Machine-learning estimates, not calculations

Q: What does estimated HSE06 give for a defect pair of an iron atom occupying an aluminum lattice site and a gallium atom occupying a nitrogen lattice site (Fe_Al–Ga_N) in wurtzite aluminum nitride (space group P63mc) (remark: shallow levels aren't counted)?
A: The (2-/3-) charge transition level above the VBM is 5.38 eV.

Task: estimate the ML-estimated HSE06 result for a defect pair of a cadmium atom occupying an aluminum lattice site and the nitrogen interstitial (Cd_Al–N_i) in corundum (alumina) (remark: shallow levels aren't counted).
Answer: (0/-) charge transition level above the VBM 3.36 eV

Task: estimate the ML-predicted HSE06 result for a vacancy of Hf next to interstitial O in monoclinic HfO2 (space group P21/c) (remark: shallow levels aren't counted).
Answer: (0/2-) charge transition level above the VBM 1.98 eV

Q: What does estimated HSE06 give for a defect pair of an aluminum atom occupying an indium lattice site and a carbon atom occupying an indium lattice site (Al_In–C_In) in bixbyite indium oxide (remark: shallow levels aren't counted)?
A: The (3+/2+) charge transition level above the VBM is 0.21 eV.

Task: estimate the ML-predicted HSE06 result for Ge on Si's site next to Lu on Si's site in α-quartz SiO2 (space group P3221) (remark: shallow levels aren't counted).
Answer: (+/0) charge transition level above the VBM 0.78 eV

Task: estimate the ML-estimated HSE06 result for a defect pair of a silver atom occupying a carbon lattice site and interstitial carbon (Ag_C–C_i) in 4H-silicon carbide (remark: shallow levels aren't counted).
Answer: (2+/+) charge transition level above the VBM 0.69 eV

Task: estimate the ML-HSE06 result for a defect pair of an oxygen-on-zirconium antisite defect and a hafnium monovacancy (O_Zr–V_Hf) in ordered Hf0.5Zr0.5O2 (space group Pc) (long-range-ordered alloy) (remark: shallow levels aren't counted).
Answer: (6-/8-) charge transition level above the VBM 4.65 eV

Task: estimate the ML-predicted HSE06 result for a defect pair of a tantalum atom occupying a gallium lattice site and the hydrogen interstitial (Ta_Ga–H_i) in wurtzite gallium nitride (remark: shallow levels aren't counted).
Answer: (+/0) charge transition level above the VBM 2.78 eV